Machine-learning estimates, not calculations

When R-3m RbTmO2(10-14) on P21/m HfSe3(10-1) is calculated with ML-predicted r²SCAN+rVV10, the work of interfacial separation is 0.57 J m-2.

We ran ML-predicted r²SCAN+rVV10 on a PtSi(101)/HfSe3(001) stack (remark: this method failed a lab check: work of separation) and found that its work of interfacial separation is 0.86 J m-2.

We ran ML-predicted r²SCAN+rVV10 on a PbBrF(001)/SiC2N4(100) stack and found that its work of interfacial separation is 0.44 J m-2.

We ran ML-predicted r²SCAN+rVV10 on a Tm(0001)/Nb4O5(101) stack and found that its work of interfacial separation is 3.41 J m-2.

We ran ML-predicted r²SCAN+rVV10 on a LaSn3(110)/Pt(111) stack and found that its work of interfacial separation is 3.08 J m-2.

When a ZrNi3(10-11)/YCo5(10-10) stack is calculated with ML-predicted r²SCAN+rVV10, the work of interfacial separation is 4.42 J m-2.

When an Y3Ge4(001)/KErTe2(0001) stack is calculated with ML-predicted r²SCAN+rVV10 (remark: this method failed a lab check: work of separation), the work of interfacial separation is 0.4 J m-2.

When Cmcm HfGe2(010) on Pnnm Zr2Se(100) is calculated with ML-predicted r²SCAN+rVV10, the work of interfacial separation is 2.35 J m-2.

When Fm-3m NaI(100) on Pnnm CaBr2(010) is calculated with ML-predicted r²SCAN+rVV10, the work of interfacial separation is 0.28 J m-2.

When a Ta2C(10-10)/AuZn(100) stack is calculated with ML-predicted r²SCAN+rVV10, the work of interfacial separation is 4.16 J m-2.

When a Sr2Si(001)/hexagonal GaN(10-10) stack is calculated with ML-predicted r²SCAN+rVV10, the work of interfacial separation is 1.51 J m-2.

When a Li2PdO2(011)/Cs2PtC2(10-10) stack is calculated with ML-predicted r²SCAN+rVV10, the work of interfacial separation is 0.33 J m-2.

When an AgScO2(01-12)/CdZnTe2(001) [zincblende (100)] stack is calculated with ML-predicted r²SCAN+rVV10, the work of interfacial separation is 0.7 J m-2.

We ran ML-predicted r²SCAN+rVV10 on a TiRe(111)/LaMg3(111) stack and found that its work of interfacial separation is 3.3 J m-2.

When a SrHCl(001)/Ba5Sb4(100) stack is calculated with ML-predicted r²SCAN+rVV10, the work of interfacial separation is 0.31 J m-2.

We ran ML-predicted r²SCAN+rVV10 on an Os(0001)/LaPd3(110) stack and found that its work of interfacial separation is 3.71 J m-2.